These calculated values have been blurred a little, so none is exact.

Note that the approximate r²SCAN+rVV10 with HSE06 band edges valence band step from InOBr to Mo$_{0.5}$W$_{0.5}$S$_2$ for InOBr on Mo0.5W0.5S2 (remark: this method failed a lab check: barrier for holes) is 1.91 eV.
Within approximate r²SCAN+rVV10 with HSE06 band edges, the valence band step from CdBr$_2$ to PbI$_2$ for CdBr2 on PbI2 (remark: this method failed a lab check: barrier for holes) comes to about 1.44 eV.
The approximate r²SCAN+rVV10 with HSE06 band edges data give the valence band step from SrFI to GaS for a bilayer with SrFI on top of GaS (remark: this method failed a lab check: barrier for holes) as about 0.43 eV.
Within approximate r²SCAN+rVV10 with HSE06 band edges, the valence band step from WSeTe to BiTeI for WSeTe on BiTeI (remark: unreliable, as it has next to no gap; this method failed a lab check: barrier for holes) comes to -1.48 eV.
The entry for a bilayer with BiI$_3$ on top of PbI$_2$ (remark: this method failed a lab check: barrier for holes) records the approximate r²SCAN+rVV10 with HSE06 band edges valence band step from BiI$_3$ to PbI$_2$ as -0.06 eV.
Estimated valence band step from PdS$_2$ to MoSeTe for PdS2 on MoSeTe (remark: this method failed a lab check: barrier for holes) (approximate r²SCAN+rVV10 with HSE06 band edges): about 1.52 eV.
The approximate r²SCAN+rVV10 with HSE06 band edges functional places the valence band step from In$_2$Se$_3$-oct to PtO$_2$ for In2Se3-oct on PtO2 (remark: this method failed a lab check: barrier for holes) at -0.92 eV.
Result for CF on In2Se3-tet (remark: this method failed a lab check: barrier for holes), approximate r²SCAN+rVV10 with HSE06 band edges level, valence band step from CF to In$_2$Se$_3$-tet: about 3.40 eV.
The approximate r²SCAN+rVV10 with HSE06 band edges functional places the valence band step from GaSe to Mo$_{0.5}$W$_{0.5}$Se$_2$ for GaSe on Mo0.5W0.5Se2 (remark: this method failed a lab check: barrier for holes) at 0.98 eV.
At the approximate r²SCAN+rVV10 with HSE06 band edges level, the valence band step from LaOBr to PbI$_2$ for a bilayer with LaOBr on top of PbI$_2$ (remark: this method failed a lab check: barrier for holes) is about 1.39 eV.
Approximate r²SCAN+rVV10 with HSE06 band edges predicts the valence band step from SnSb$_2$Te$_4$ to PtTe$_2$ for SnSb2Te4 on PtTe2 (remark: this method failed a lab check: barrier for holes) to be 0.6 eV.
Estimated valence band step from CdI$_2$ to BiI$_3$ for a bilayer with CdI$_2$ on top of BiI$_3$ (remark: this method failed a lab check: barrier for holes) (approximate r²SCAN+rVV10 with HSE06 band edges): about 0.37 eV.
Here the valence band step from CdI$_2$ to PtSe$_2$ for CdI2 on PtSe2 (remark: this method failed a lab check: barrier for holes) is given by approximate r²SCAN+rVV10 with HSE06 band edges as 0.83 eV.
For a bilayer with SnS$_2$ on top of BiTeI (remark: this method failed a lab check: barrier for holes), the valence band step from SnS$_2$ to BiTeI at the approximate r²SCAN+rVV10 with HSE06 band edges level of theory is 1.6 eV.
This section concerns MoSe2 on SnSb2Te4 (remark: this method failed a lab check: barrier for holes), whose valence band step from MoSe$_2$ to SnSb$_2$Te$_4$ in approximate r²SCAN+rVV10 with HSE06 band edges is 0.52 eV.
The valence band step from SiH to HfNBr that approximate r²SCAN+rVV10 with HSE06 band edges assigns to a bilayer with SiH on top of HfNBr (remark: this method failed a lab check: barrier for holes) is about -1.47 eV.
